ML-r2SCAN+rVV10 predicts that RbBr [P4332] has a hole mass of 3.01 m_e.